| formula | theory | remark | result |
|---|---|---|---|
| a-Ti0.62La0.24Si0.14O1.88 | ML-hybrid DFT (HSE06) | a learned potential made the glass | estimated bandgap with tail states 4.33 eV |
| a-Ge0.72Al0.28O1.86 | ML-hybrid DFT (HSE06) | a learned potential made the glass | estimated bandgap with tail states 4.70 eV |
| a-S0.63As0.26Si0.07Ge0.04 | ML-r²SCAN+D3 | a learned potential made the glass | estimated gap without tail states 2.32 eV |
| amorphous silicon yttrium oxynitride (Y/(Si+Y) = 0.13, N/(N+O) = 0.26) | ML-hybrid DFT (HSE06) | a learned potential made the glass | estimated bandgap with tail states 4.68 eV |